Q: What does ML-HSE06 give for orthorhombic CaCrF6K2 in Pmmn?
A: The predicted E_g is 3.97 eV.

Q: What does ML-G0W0 with spin-orbit coupling give for tetragonal AgAlMg2S4 in I-4?
A: The predicted E_g is 4.22 eV.

Q: What does ML-HSE06 give for SrMg16Cd2Se8S11 in Fmm2?
A: The predicted E_g is 3.40 eV.

Q: What does ML-DD-r²SCANH give for tetragonal Ga2GeP4Zn in I-42m?
A: The predicted E_g is 2.09 eV.

Task: estimate the ML-HSE06 result for MgCuGaSbO6 in R3.
Answer: predicted E_g 3.59 eV

Task: estimate the ML-HSE06 result for monoclinic AlInO5Sn in C2/m.
Answer: predicted E_g 3.82 eV

Task: estimate the ML-GW (G₀W₀@HSE06) result for orthorhombic Ga2O5Sc in Cmcm.
Answer: predicted E_g 3.37 eV

Task: estimate the ML-HSE06 result for monoclinic AuNa5P2 in Cm.
Answer: predicted E_g 1.03 eV

Q: What does ML-DD-RSH-CAM with spin-orbit coupling give for orthorhombic Br21K4Rb11Zn3 in Pnma?
A: The predicted E_g is 6.99 eV.

Task: estimate the ML-HSE06 result for triclinic Ag6GaLi11O24 in P1.
Answer: predicted E_g 1.50 eV

Task: estimate the ML-HSE06 result for MgZrTePdWO10 in P-1.
Answer: predicted E_g 2.90 eV

Task: estimate the ML-HSE06 result for defect chalcopyrite Al2HgS4.
Answer: predicted E_g 3.18 eV

Q: What does ML-HSE06 give for orthorhombic F4SrZn in Amm2?
A: The predicted E_g is 6.92 eV.

Q: What does ML-HSE06 give for orthorhombic Al2InO6Ti in Pnnm?
A: The predicted E_g is 2.54 eV.

Q: What does ML-HSE06 give for rhombohedral Cd2SeZn in R3m?
A: The predicted E_g is 0.00 eV.

Task: estimate the ML-HSE06 result for monoclinic germanium phosphide in C2/m.
Answer: predicted E_g 1.06 eV